Machine-learning estimates, not calculations

| formula | theory | remark | result |
|---|---|---|---|
| I4/mcm Ni2B (101)/I4_1/amd LuVO4 (110) | ML-estimated r²SCAN+rVV10 | this method failed a lab check: work of separation | separation work 1.09 J/m2 |
| Fm-3m Co2FeGa (100)/F-43m CdTe (100) | ML-estimated r²SCAN+rVV10 | this method failed a lab check: work of separation | separation work 1.71 J/m2 |
| Fm-3m Pt (111)/I4_1/amd Mg2NF (101) | ML-estimated r²SCAN+rVV10 | this method failed a lab check: work of separation | separation work 1.44 J/m2 |
| Pnma PtGe (001)/Pm-3m SrTiO3 (100) | ML-estimated r²SCAN+rVV10 | this method failed a lab check: work of separation | separation work 1.19 J/m2 |
| P6/mmm MgB2 (10-10)/I-42d CuInSe2 (110) | ML-estimated r²SCAN+rVV10 | this method failed a lab check: work of separation | separation work 1.49 J/m2 |
| Fm-3m Al(100) on Fd-3m LaMg2(100) | ML-estimated r²SCAN+rVV10 | - | separation work 2.08 J/m2 |
| P6_3/mmc Be (0001)/R-3m BaGeF6 (10-10) | ML-estimated r²SCAN+rVV10 | this method failed a lab check: work of separation | separation work 0.42 J/m2 |
| P63/mcm Y5Ge3(0001) on Pnma MgB4(100) | ML-estimated r²SCAN+rVV10 | this method failed a lab check: work of separation | separation work 2.23 J/m2 |
| Pmc2_1 InGaN2 (100) [wurtzite (11-20)]/I-42d ZnGeP2 (101) | ML-estimated r²SCAN+rVV10 | - | separation work 1.58 J/m2 |
| P63/mmc Co(10-11) on I4/mmm TiAl3(001) | ML-estimated r²SCAN+rVV10 | - | separation work 4.2 J/m2 |
| I4/mmm TiGa3(001) on Cmc21 Bi2GeO5(110) | ML-estimated r²SCAN+rVV10 | this method failed a lab check: work of separation | separation work 1.98 J/m2 |
| Pt (111) in contact with Nb2C (01−11) | ML-estimated r²SCAN+rVV10 | this method has passed no lab check, and failed one on pairs that react | ideal work of separation (W_sep) 4.58 J/m2 |
| I41md NbAs(001) on I4/m Nb5Se4(100) | ML-estimated r²SCAN+rVV10 | - | separation work 2.22 J/m2 |
| P63mc CdS(0001)A on R-3m Bi2GeTe4(0001) | ML-estimated r²SCAN+rVV10 | - | separation work 0.26 J/m2 |
| Pm-3m YAg (110)/P4/mbm Hf3Ge2 (110) | ML-estimated r²SCAN+rVV10 | - | separation work 3.2 J/m2 |
| I4/mcm Ta2Ni(211) on Pm-3m Ti3AlN(111) | ML-estimated r²SCAN+rVV10 | - | separation work 4.59 J/m2 |